Machine-learning estimates, not calculations

{"compound": "film of I4_1/amd Mo2N(101) on I4/mcm Fe2B(211)", "method": "ML-predicted r2SCAN+rVV10", "work of separation [J/m²]": 5.1}
{"compound": "film of Pm-3n V3Ge(110) on Fm-3m Co2MnGe(110)", "method": "ML-predicted r2SCAN+rVV10", "work of separation [J/m²]": 5.05}
{"compound": "film of Imma Zn2SnO4(001) [spinel (100)] on P4/nmm BaHCl(001)", "method": "ML-predicted r2SCAN+rVV10", "work of separation [J/m²]": 0.62}
{"compound": "film of Pmc2_1 ScAlN2(010) [wurtzite (10-10)] on P-4m2 Ga2AsP(100) [zincblende (110)]", "method": "ML-predicted r2SCAN+rVV10", "work of separation [J/m²]": 1.31}
{"compound": "Cmcm NiB(010) on C2/c Li3TaO4(001)", "method": "ML-predicted r2SCAN+rVV10", "remark": "this method failed a lab check: work of separation", "work of separation [J/m²]": 1.6}
{"compound": "film of P4/mmm MnIr(110) on Cmcm CaAg(001)", "method": "ML-predicted r2SCAN+rVV10", "work of separation [J/m²]": 2.64}
{"compound": "film of R-3c Ba3W2O9(01-12) on Cc Cu2GeS3(010)", "method": "ML-predicted r2SCAN+rVV10", "work of separation [J/m²]": 0.68}
{"compound": "film of I4_1md NbAs(101) on Pm-3m HoRh(100)", "method": "ML-predicted r2SCAN+rVV10", "work of separation [J/m²]": 3.76}